## Bi2Fe8O15 (space group P-1, no. 2), (100) face, from the bulk band edges
ML-DFT (r2SCAN) results
ionization energy: 5.42 eV

## BaCaZnS3 (space group Cmcm), (130) surface, from the bulk band edges
ML-DFT (r2SCAN) results
ionization energy: 4.72 eV

## Cu2ZnGeO4 (space group Pmn21, no. 31), (010) face, from the bulk band edges
ML-hybrid DFT (HSE06) results
ionization energy: 5.78 eV

## LuZnB5O10 (space group P21/c, no. 14), (001) face, from the bulk band edges
ML-hybrid DFT (HSE06) results
ionization energy: 8.61 eV

## VMnFeSi (space group F-43m, no. 216), (311) face, from the bulk band edges
ML-DFT (r2SCAN) results
ionization energy: 4.07 eV

## PdP2 (space group P21/c), (100) surface, from the bulk band edges
ML-DFT (r2SCAN) results
ionization energy: 5.28 eV

## Sr3MgGe2 (space group Ibam), (010) surface, from the bulk band edges
ML-DFT (r2SCAN) results
ionization energy: 2.29 eV

## Ac4Be3O9 (space group Aem2, no. 39), (100) face, from the bulk band edges
ML-hybrid DFT (HSE06) results
ionization energy: 5.24 eV

## CaZrGeO5 (space group C2/c), (20-3) surface, from the bulk band edges
ML-hybrid DFT (HSE06) results
ionization energy: 8.29 eV

## Sr2Cd2Sb3 (space group P1), (010) surface, from the bulk band edges
ML-r2SCAN+rVV10 results
ionization energy: 3.68 eV

## MgAlIrS4 (space group Imma, no. 74), (011) face, from the bulk band edges
ML-hybrid DFT (HSE06) results
ionization energy: 4.99 eV

## PbHfO3 (space group R-3c, no. 167), (01-12) face, from the bulk band edges
ML-hybrid DFT (HSE06) results
ionization energy: 5.67 eV

## Ca2GaGeN (space group P21/m, no. 11), (001) face, from the bulk band edges
ML-hybrid DFT (HSE06) results
ionization energy: 2.19 eV

## Y2IrMnO6 (space group P21/c, no. 14), (111) face, from the bulk band edges
ML-hybrid DFT (HSE06) results
ionization energy: 5.44 eV

## LuNbO4 (space group C2/c, no. 15), (11-1) face, from the bulk band edges
ML-hybrid DFT (HSE06) results
ionization energy: 6.66 eV

## K2CdMo2O8·2H2O (space group P-1, no. 2), (120) face, from the bulk band edges
ML-hybrid DFT (HSE06) results
ionization energy: 7.75 eV

## Li3Bi2PuS6 (space group C2/m, no. 12), (001) face, from the bulk band edges
ML-hybrid DFT (HSE06) results
ionization energy: 4.92 eV

## C18H17F3N2 (space group P-1, no. 2), (011) face, from the bulk band edges
ML-hybrid DFT (HSE06) results
ionization energy: 6.00 eV

## Ga2GeTe (space group I-42d, no. 122), (001) face, from the bulk band edges
ML-hybrid DFT (HSE06) results
ionization energy: 4.72 eV

## K2BiHCl6 (space group P1, no. 1), (110) face, from the bulk band edges
ML-hybrid DFT (HSE06) results
ionization energy: 7.37 eV

## S7H7NO5U (space group P-1, no. 2), (010) face, from the bulk band edges
ML-r2SCAN+rVV10 results
ionization energy: 6.40 eV

## half-Heusler DyPtSb, (110) face, from the bulk band edges
ML-DFT (r2SCAN) results
remark: 4f levels left out
ionization energy: 3.70 eV

## Ti(AsO4)F (space group C2/m, no. 12), (111) face, from the bulk band edges
ML-hybrid DFT (HSE06) results
ionization energy: 10.45 eV

## CaCoV2O7 (space group P-1, no. 2), (001) face, from the bulk band edges
ML-hybrid DFT (HSE06) results
ionization energy: 7.46 eV

## Ba2AcTaO6 (space group C2/m, no. 12), (111) face, from the bulk band edges
ML-hybrid DFT (HSE06) results
ionization energy: 6.04 eV

## SnS2 (space group P42/mnm, no. 136), (110) face, from the bulk band edges
ML-DFT (r2SCAN) results
ionization energy: 6.97 eV

## K5NBr2 (space group Immm), (001) surface, from the bulk band edges
ML-DFT (r2SCAN) results
ionization energy: 1.90 eV

## C24H26Cd2N4O10 (space group P-1, no. 2), (10-1) face, from the bulk band edges
ML-hybrid DFT (HSE06) results
ionization energy: 6.60 eV

## NiMg9O10 (space group C2/m, no. 12), (30-1) face, from the bulk band edges
ML-DFT (r2SCAN) results
ionization energy: 4.76 eV

## La3ONTe2 (space group P21/c, no. 14), (010) face, from the bulk band edges
ML-DFT (r2SCAN) results
ionization energy: 4.47 eV

## chalcopyrite MgGeP2, (001) face, from the bulk band edges
ML-DFT (r2SCAN) results
ionization energy: 5.66 eV

## LuOCl (space group P4/nmm, no. 129), (001) face, from the bulk band edges
ML-r2SCAN+rVV10 results
ionization energy: 7.84 eV